Sr$_{2}$MgZn$_{3}$Ga$_{4}$ (P$\bar{4}$m2) by ML-r²SCAN -> shear elastic modulus 35.5 GPa
ML BiOCl contacted by Pd(100) by ML-r2SCAN+rVV10 -> unrelaxed W$_{sep}$ 0.77 J m-2
melt-quenched amorphous Ag$_{0.19}$Ga$_{0.06}$Se$_{0.75}$ by ML-r2SCAN with HSE06's shift (remark: a learned potential made the glass; this method failed a lab check) -> predicted Tauc gap 0.82 eV
NiGa$_{2}$ (C2/c) by ML-HSEsol -> predicted band gap 0.00 eV
Nb$_{3}$Mo$_{13}$N$_{20}$ (P$\bar{6}$2m) by ML-r²SCAN -> plasma frequency ω$_{p}$ 2.03 eV
interface between Ni$_{3}$V and amorphous HfO$_{2}$ by ML-r²SCAN (remark: a learned potential made the glass) -> rigid work of separation 2.33 J m-2
amorphous Si43C52O5 at 2.331 g/cm³ by ML-r2SCAN+rVV10 (remark: a learned potential made the glass) -> Young's modulus E 187 GPa
Mg4BeIn2S3O5 (C2/m) by ML-HSE -> predicted band gap 2.94 eV
monolayer WSSe (Se side down) on VTe2 by ML-r2SCAN+rVV10 -> unrelaxed W$_{sep}$ 0.29 J m-2
TiO$_{2}$(100) [P4$_{2}$/mnm] with an AlGaN$_{2}$(010) [wurtzite (10-10)] overlayer by ML-r2SCAN+rVV10 with HSE06 band edges -> VBM of AlGaN$_{2}$ relative to TiO$_{2}$ 0.94 eV
ScZnAs (Pnma) by ML-r²SCAN -> B$_{0}$ 89 GPa
RuAu$_{3}$P$_{3}$ (P4$_{2}$/mnm), (301) face by ML-r2SCAN+rVV10 -> surface energy 1.02 J m-2
film of Fe(110) on graphite-structured C(0001) by ML-r2SCAN+rVV10 (remark: this method failed a lab check) -> interface separation energy 0.72 J m-2
CuCdGaS$_{3}$ (Cm), Li on the Cd site, in the growth limit that most favours this defect by ML-r2SCAN with HSE06 band edges (remark: further charges may be stable) -> defect formation energy E^f for a mid-gap Fermi level -0.12 eV
GaMn3N2 (P63/mmc), (10-10) surface by ML-r²SCAN -> hydrogen adsorption energy calculated with the r²SCAN functional -0.25 eV
AgAlTe$_{2}$(101) with a Nb$_{2}$O$_{5}$(100) overlayer by ML-r2SCAN+rVV10 with HSE06 band edges -> VBM of Nb$_{2}$O$_{5}$ relative to AgAlTe$_{2}$ -3.50 eV
K4SnO4 (P-1), Sb on Sn's site by ML-r2SCAN with HSE06 band edges (remark: further charges may be stable) -> (0/1−) CTL above the VBM 3.38 eV
Zn4V2O9 (P21), neutral V vacancy, V-rich by ML-r²SCAN -> formation enthalpy 11.98 eV
Nd$_{5}$GaSe$_{4}$ (Immm), neutral Se vacancy, Se-rich limit by ML-r2SCAN+rVV10 -> formation enthalpy 4.93 eV
double-layer BaSnCl$_{4}$ by ML-r2SCAN+rVV10 (remark: this method failed a lab check) -> separation energy per unit area 0.283 J m-2
melt-quenched amorphous Al$_{0.48}$Hf$_{0.36}$Zr$_{0.16}$O$_{1.76}$ by ML-r2SCAN with HSE06's shift (remark: a learned potential made the glass; this method failed a lab check) -> predicted Tauc gap 5.53 eV
film of amorphous Y$_{0.8}$Ba$_{0.2}$O$_{1.2}$N$_{0.13}$ on SiGe$_{3}$ by ML-r2SCAN with hybrid band edges (remark: a learned potential made the glass; this method failed a lab check) -> conduction band discontinuity (barrier for electrons) 1.74 eV
melt-quenched amorphous In$_{0.21}$Ge$_{0.07}$Te$_{0.52}$S$_{0.2}$ by ML-r2SCAN with HSE06's shift (remark: a learned potential made the glass; this method failed a lab check) -> predicted Tauc gap 0.79 eV
melt-quenched amorphous Nb$_{0.22}$Ge$_{0.25}$S$_{0.53}$ by ML-r²SCAN (remark: a learned potential made the glass) -> static k value 14.4